# ML estimates for real and hypothetical materials

In3GaB3P7 [R-3m], neutral P vacancy, P-rich
functional: ML-r2SCAN+rVV10
energy of formation: 1.7 eV

La5Ta4BSbTe12 [Pbam, #55], neutral Te-site vacancy, Te-rich
functional: ML-r2SCAN meta-GGA
energy of formation: 2.9 eV

Ba4Ga2O7 [P2_1/c, #14], neutral Ba-site vacancy, Ba-rich
functional: ML-r2SCAN meta-GGA
energy of formation: 8.0 eV

NiPdRh2O6 [R3, #146], neutral O-site vacancy, O-rich
functional: ML-r2SCAN+U
energy of formation: 2.7 eV

CsMn4S8 [R-3m, #166], neutral S-site vacancy, S-rich
functional: ML-r2SCAN+rVV10
energy of formation: 1.1 eV

Ho2AlFe4C5 [I4/mmm], neutral Fe vacancy, Fe-rich
functional: ML-r2SCAN meta-GGA
energy of formation: 1.7 eV

La3IrCr5 [P-62m, #189], neutral Cr-site vacancy, Cr-rich
functional: ML-r2SCAN meta-GGA
energy of formation: 0.7 eV

Y2NiIr3Si4 [P-4m2, #115], neutral Y-site vacancy, Y-rich
functional: ML-r2SCAN meta-GGA
energy of formation: 4.5 eV

CsRbB6O10 [P1], neutral Cs vacancy, Cs-rich
functional: ML-r2SCAN+rVV10
energy of formation: 6.1 eV

Sr5Mo9 [R-3m], neutral Mo vacancy, Mo-rich
functional: ML-r2SCAN meta-GGA
energy of formation: 1.6 eV

ScCu4In [F-43m, #216], neutral Sc-site vacancy, Sc-rich
functional: ML-r2SCAN meta-GGA
energy of formation: 2.6 eV

KBaScWO6 [P42/mmc], neutral Sc vacancy, Sc-rich
functional: ML-r2SCAN meta-GGA
energy of formation: 13.7 eV

Si3PH6 [I2_13, #199], neutral P-site vacancy, P-rich
functional: ML-r2SCAN meta-GGA
energy of formation: 2.0 eV

Hf3Cu21As7P [Pnma, #62], neutral As-site vacancy, As-rich
functional: ML-r2SCAN meta-GGA
energy of formation: 1.5 eV

Yb2Pd3Ga9 [C2/c, #15], neutral Pd-site vacancy, Pd-rich
functional: ML-r2SCAN meta-GGA
energy of formation: 2.1 eV

GeRuSi [P-62m, #189], neutral Si-site vacancy, Si-rich
functional: ML-r2SCAN meta-GGA
energy of formation: 1.3 eV